Estimated by a model fitted to DFT

formula & functional & remark & W$_{sep}$ [J m-2] \\
\hline
monoclinic Ta$_2$Se$_3$(10$\bar{1}$) on monoclinic HgCdO$_2$(100) & ML-predicted r2SCAN+rVV10 & this method failed a lab check: work of separation & 0.7 \\
cubic ScSb(100) on tetragonal MoSi$_2$(101) & ML-predicted r2SCAN+rVV10 & - & 1.6 \\
I4/mmm WSi2(101) on I4/mcm TiSb2(101) & ML-predicted r2SCAN+rVV10 & - & 2.1 \\
P-6m2 NbN(10-10) on Pm-3m HoMg(110) & ML-predicted r2SCAN+rVV10 & - & 3.2 \\
hexagonal YCu$_5$(10$\bar{1}$0) on orthorhombic TiSi(210) & ML-predicted r2SCAN+rVV10 & - & 2.6 \\
rhombohedral Sr$_2$NBr(10$\bar{1}$4) on cubic CsAu(110) & ML-predicted r2SCAN+rVV10 & - & 0.5 \\
tetragonal W$_5$Si$_3$(110) on tetragonal MnAl(001) & ML-predicted r2SCAN+rVV10 & - & 4.3 \\
rhombohedral MoS$_2$(0001) on orthorhombic LaGaO$_3$(001) & ML-predicted r2SCAN+rVV10 & - & 0.4 \\
Zn(0001) deposited on CaWO$_4$(112) & ML-predicted r2SCAN+rVV10 & this method failed a lab check: a work of adhesion's change between two substrates & 0.4 \\
tetragonal Co$_2$B(101) on tetragonal FePt(100) & ML-predicted r2SCAN+rVV10 & - & 3.6 \\
Pnma LaBO3(101) on P-31m CdAs2O6(10-10) & ML-predicted r2SCAN+rVV10 & - & 1.2 \\
P4/mbm V3B2(201) on Fm-3m AgBr(110) & ML-predicted r2SCAN+rVV10 & this method failed a lab check: work of separation & 2 \\
tetragonal BaNb$_7$O$_9$(001) on cubic LaSe(100) & ML-predicted r2SCAN+rVV10 & - & 2.4 \\
orthorhombic AuSn$_4$(010) on orthorhombic FeP$_2$(101) & ML-predicted r2SCAN+rVV10 & this method failed a lab check: work of separation & 1.6 \\
Pm-3m ScF3(110) on Pnma LaFeO3(100) & ML-predicted r2SCAN+rVV10 & - & 2.2 \\
monoclinic Cu$_6$Sn$_5$(110) on hexagonal YSi$_2$(10$\bar{1}$1) & ML-predicted r2SCAN+rVV10 & - & 1.7 \\